Read every value below as a machine-learned estimate of what the stated method would give, not as a calculation or measurement. Some random noise has been added.

Note that the ML-r2SCAN work of separation (relaxed separated slabs minus the joined interface, per unit area, with the impurity on its preferred side) for the Pt(111)/B-ended aluminium diboride-type TiB2(0001) junction incorporating an amount of H equivalent to 0.22 ML (remark: not checked against measurements) is 1.87 J/m2.
The ML-r2SCAN+rVV10 number for the interfacial work of separation (both surfaces relaxed, impurity retained by the one that binds it more strongly) of ReB2(11-20) (rhenium diboride structure) covered first with 1.3e15 Mg atoms per square centimetre and then with Ag(111) (remark: this method has passed no lab check, and failed one on pairs that react) is 2.85 J/m².
Next is Re(0001) on β-silicon nitride-type Si3N4(0001) with Cl at an areal density of 2.0 nm^-2 between them (remark: this method failed its lab check), where ML-r2SCAN+rVV10 puts the interfacial work of separation (both surfaces relaxed, impurity retained by the one that binds it more strongly) at 2.51 J/m2.
The work of separation after relaxation obtained with ML-r2SCAN+rVV10 for Sb(0001) on B-ended aluminium diboride-type ZrB2(0001) with 3/4 ML of C where the two meet (remark: this method has passed no lab check, and failed one on pairs that react) is about 0.31 J/m2.
Note on NiAl(110) on K-ended cubic perovskite-type KMgF3(001) with Mg at a coverage of 0.56 ML where the two meet (remark: not checked against measurements): relaxed adhesion energy (work per area to split the interface, minimized over which surface keeps the impurity) with ML-r2SCAN is 0.3 J/m².
The ML-r2SCAN+rVV10 result for the relaxed separation work (lower of the values for leaving the impurity on the film or on the substrate) of the Pd(111)/wurtzite-type ZnO(11-20) interface after the addition of a sheet density of 1.3e15 O atoms per cm² (remark: this method failed a lab check: a work of adhesion's change between two substrates) is 1.1 J/m².
Within ML-r2SCAN, the work of separation after relaxation for the Sb(0001)-on-TaN(10-11) (ε-TaN structure) interface carrying 13.5 atoms/nm² of S (remark: not checked against measurements) comes to about 0.2 J/m2.
